Surrogate-model predictions

At the ML-predicted r²SCAN+rVV10 level, Pm-3m FeCo(110) on P6<sub>3</sub>/mmc Os(10-11) shows an interfacial work of separation of 5.38 J m-2.
According to ML-predicted r²SCAN+rVV10, Fm-3m Cu(111) on Cmcm AgCuS(001) (remark: this method failed a lab check: work of separation) has an interfacial work of separation of 2.13 J m-2.
At the ML-predicted r²SCAN+rVV10 level, Pb(001) on B-ended VB2(0001) (aluminium diboride structure) (remark: this method has passed no lab check, and failed one on pairs that react) shows an interfacial work of separation of 1.55 J m-2.
At the ML-predicted r²SCAN+rVV10 level, Pmmn TaNi<sub>3</sub>(010) on P-3m1 CaZn<sub>2</sub>As<sub>2</sub>(0001) (remark: this method failed a lab check: work of separation) shows an interfacial work of separation of 2.6 J m-2.
According to ML-predicted r²SCAN+rVV10, Fm-3m LaMg3(100) on Pm-3m NbRh3(110) has an interfacial work of separation of 3.99 J m-2.
According to ML-predicted r²SCAN+rVV10, Fm-3m YH<sub>2</sub>(110) on I4/mcm Hf<sub>2</sub>Ge(112) has an interfacial work of separation of 2.34 J m-2.
At the ML-predicted r²SCAN+rVV10 level, P63/mmc La(0001) on Fm-3m NiSi2(110) shows an interfacial work of separation of 2.74 J m-2.
According to ML-predicted r²SCAN+rVV10, Fd-3m ZrW2(110) on Im-3m Ra(110) has an interfacial work of separation of 1.92 J m-2.